Machine-learning estimates for possibly hypothetical materials (not calculations)

4H-SiC channel with an a-Si₀.₈Er₀.₂O₁.₃₈N₀.₃₅ dielectric | ML-r2SCAN with hybrid band edges (remark: a learned potential made the glass; this method failed a lab check; 4f levels left out) | conduction band offset (Si₀.₈Er₀.₂O₁.₃₈N₀.₃₅ minus 4H-SiC): 2.1 eV
Mo₃Se₄S₂ [P3m1] | ML-r2SCAN and r2SCAN+rVV10 | ε(0): 12
C12H8F2O2 [P21/c] | ML-r2SCAN+rVV10 | predicted VBM–CBM gap: 2.8 eV
Hf-Al-La-O glass (cation ratio Hf:Al:La = 42:37:21) | ML-r²SCAN (remark: a learned potential made the glass) | static dielectric constant ε0: 17